crystal, theory, VBO (film − the substrate) [eV]
"KMgF3(100) (Pm-3m) on a CsH(100) (Fm-3m) substrate, lattice match 3", ML-r²SCAN+rVV10 with HSE06 band edges, -4.39
"Na2PtO2(011) (Immm) on a Se(10-10) (P3121) substrate, lattice match 2", ML-r²SCAN+rVV10 with HSE06 band edges, 0.44
PbS(100) (Fm-3m) on a BaHCl(001) (P4/nmm) substrate, ML-r²SCAN+rVV10 with HSE06 band edges, 1.85
Cu2ZnSiS4(010) (Pmn21) on an AlInP2(001) (P-4m2) [zincblende (100)] substrate, ML-r²SCAN+rVV10 with HSE06 band edges, -0.67
SrSb2O6(11-20) (P-31m) on a CdF2(111) (Fm-3m) substrate, ML-r²SCAN+rVV10 with HSE06 band edges, 1.09
Cs2TeCl6(111) (Fm-3m) on a CuGaS2(101) (I-42d) substrate, ML-r²SCAN+rVV10 with HSE06 band edges, -1.80
GaS(0001) (P63/mmc) on a RbH(100) (Fm-3m) substrate, ML-r²SCAN+rVV10 with HSE06 band edges, -1.43
CuBr(110) (F-43m) on a SrN6(113) (Fddd) substrate, ML-r²SCAN+rVV10 with HSE06 band edges, 1.94